Machine-learning estimates, not calculations

| formula | functional | remark | work of separation [J/m²] |
|---|---|---|---|
| tetragonal NbP (103) grown on tetragonal CuPN₂ (101) | ML-estimated r2SCAN+rVV10 | this method failed a lab check: work of separation | 1.99 |
| film of Sb (0001) on PbO (001) | ML-estimated r2SCAN+rVV10 | this method failed a lab check: a work of adhesion's change between two substrates | 0.29 |
| tetragonal V₃B₂ (100) grown on tetragonal ZnGeAs₂ (110) | ML-estimated r2SCAN+rVV10 | this method failed a lab check: work of separation | 2.67 |
| cubic DyNiSb (110) grown on cubic C (110) | ML-estimated r2SCAN+rVV10 | - | 3.1 |
| P63/mmc Nb2AlC(0001) on P6422 TaSi2(10-10) | ML-estimated r2SCAN+rVV10 | - | 4.34 |
| film of Pt (001) on MoC (101̄0) | ML-estimated r2SCAN+rVV10 | this method has passed no lab check, and failed one on pairs that react | 4.73 |
| Im-3m Nb(100) on Pnma NiSi(011) | ML-estimated r2SCAN+rVV10 | - | 4.32 |
| P63/mmc VP(10-10) on I-42m Cu2CdGeTe4(103) | ML-estimated r2SCAN+rVV10 | this method failed a lab check: work of separation | 0.98 |
| cubic Co₂FeAl (111) grown on hexagonal Nb₃Se₄ (112̄0) | ML-estimated r2SCAN+rVV10 | - | 2.01 |
| trigonal Ta₂C (0001) grown on cubic SrMg (111) | ML-estimated r2SCAN+rVV10 | - | 2.66 |
| orthorhombic AuSn₄ (001) grown on orthorhombic V₂C (010) | ML-estimated r2SCAN+rVV10 | - | 2.71 |
| monoclinic Hf₂Te (100) grown on hexagonal Hf (101̄1) | ML-estimated r2SCAN+rVV10 | - | 2.73 |